Surrogate-model predictions

a film of cubic yttrium dodecaboride (111) on face-centered cubic rhodium (111) was studied in surrogate r2SCAN+rVV10, where its interface separation energy equals 6 J/m². a film of B2 HoHg (111) on hexagonal titanium monoselenide (10-10) was studied in surrogate r2SCAN+rVV10, where its interface separation energy equals 1.75 J/m². Within surrogate r2SCAN+rVV10, P6422 TaSi2(10-11) on P4/mmm CoPt(101) is found to have an interface separation energy of 3.88 J/m². a film of cubic aluminum phosphide (111)B on orthorhombic Cd2GeAs4 (100) was studied in surrogate r2SCAN+rVV10, where its interface separation energy equals 0.98 J/m². Within surrogate r2SCAN+rVV10, a film of loellingite iron diarsenide (010) on titanium dioxide (101) [I41/amd] is found to have an interface separation energy of 0.49 J/m². a film of Mn5Si3-type pentatitanium trisilicide (10-10) on cubic magnesium germanide (110) was studied in surrogate r2SCAN+rVV10 (remark: this method failed a lab check: work of separation), where its interface separation energy equals 2.19 J/m². Within surrogate r2SCAN+rVV10, a film of rhombohedral SrSn2As2 (0001) on CsCl-type TbMg (100) is found to have an interface separation energy of 1.87 J/m². a film of cubic antiperovskite K3OI (110) on rhombohedral RbHoO2 (10-14) was studied in surrogate r2SCAN+rVV10, where its interface separation energy equals 0.29 J/m². a film of orthorhombic LaRh (010) on face-centered cubic thorium (110) was studied in surrogate r2SCAN+rVV10, where its interface separation energy equals 2.02 J/m². a film of titanium disilicide (010) [Cmcm] on cubic carbon (100) was studied in surrogate r2SCAN+rVV10 (remark: this method failed a lab check: work of separation), where its interface separation energy equals 4.9 J/m². a film of zircon-type terbium arsenate (100) on orthorhombic potassium trisulfide (110) was studied in surrogate r2SCAN+rVV10, where its interface separation energy equals 0.59 J/m². a film of tetragonal TiGa3 (112) on cubic lutetium monosulfide (100) was studied in surrogate r2SCAN+rVV10, where its interface separation energy equals 1.93 J/m². Within surrogate r2SCAN+rVV10, Fd-3m YNi2(100) on Fm-3m Cs2SnCl6(100) (remark: this method failed a lab check: work of separation) is found to have an interface separation energy of 2.03 J/m². Within surrogate r2SCAN+rVV10, a film of hexagonal cobalt (0001) on cubic ZrRh3 (111) is found to have an interface separation energy of 4.24 J/m². Within surrogate r2SCAN+rVV10, a film of B32 LiGa (111) on orthorhombic magnesium germanium nitride (010) (remark: this method failed a lab check: work of separation) is found to have an interface separation energy of 1.45 J/m². Within surrogate r2SCAN+rVV10, a film of orthorhombic copper diselenide (010) on pyrochlore bismuth iridate (100) is found to have an interface separation energy of 0.7 J/m². Within surrogate r2SCAN+rVV10, a film of rhombohedral gallium oxide (01-12) on trigonal lanthanum oxide (01-11) is found to have an interface separation energy of 1.85 J/m². Within surrogate r2SCAN+rVV10, a film of tetragonal yttrium disilicide (101) on hexagonal rhenium (0001) is found to have an interface separation energy of 3.83 J/m². Within surrogate r2SCAN+rVV10, a film of orthorhombic SrSn (010) on hexagonal cobalt (10-10) is found to have an interface separation energy of 1.67 J/m². a film of rhombohedral PdCoO2 (0001) on D03 LaMg3 (110) was studied in surrogate r2SCAN+rVV10, where its interface separation energy equals 4.97 J/m². Ni(001) on MgO(110) (rock salt structure) was studied in surrogate r2SCAN+rVV10 (remark: this method failed a lab check: a work of adhesion's change between two substrates), where its work of interfacial separation per unit area equals 2.36 J/m². Fm-3m Cu(111) on Fm-3m Ni(100) was studied in surrogate r2SCAN+rVV10, where its interface separation energy equals 3.94 J/m². Cmcm VB(010) on I4/mcm Zr2Si(001) was studied in surrogate r2SCAN+rVV10, where its interface separation energy equals 4.89 J/m². titanium aluminide (101)/lanthanum phosphate (001) was studied in surrogate r2SCAN+rVV10 (remark: this method failed a lab check: a work of adhesion's change between two substrates), where its work of interfacial separation per unit area equals 1.15 J/m². Within surrogate r2SCAN+rVV10, a film of tetragonal dimolybdenum nitride (101) on trigonal tin diselenide (0001) (remark: this method failed a lab check: work of separation) is found to have an interface separation energy of 3.08 J/m². P63/mmc Be(10-10) on Cmcm BaPd(010) was studied in surrogate r2SCAN+rVV10, where its interface separation energy equals 1.41 J/m². Within surrogate r2SCAN+rVV10, a film of L12 trinickel silicide (100) on tetragonal barium titanate (100) (remark: this method failed a lab check: work of separation) is found to have an interface separation energy of 2.49 J/m². a film of cubic FeNi3 (110) on hexagonal chromium aluminum carbide (10-10) was studied in surrogate r2SCAN+rVV10, where its interface separation energy equals 2.72 J/m². Within surrogate r2SCAN+rVV10, a film of cubic SrMg (111) on face-centered cubic aluminum (111) is found to have an interface separation energy of 1.5 J/m². a film of tetragonal PdHg (101) on A-Nd2O3 (01-11) was studied in surrogate r2SCAN+rVV10 (remark: this method failed a lab check: work of separation), where its interface separation energy equals 0.92 J/m². a film of hexagonal lanthanum (0001) on orthorhombic Nb2B3 (010) was studied in surrogate r2SCAN+rVV10, where its interface separation energy equals 2.97 J/m². Within surrogate r2SCAN+rVV10, Pa-3 PdSb2(111) on P63/mmc AlTi4N3(0001) is found to have an interface separation energy of 3.46 J/m².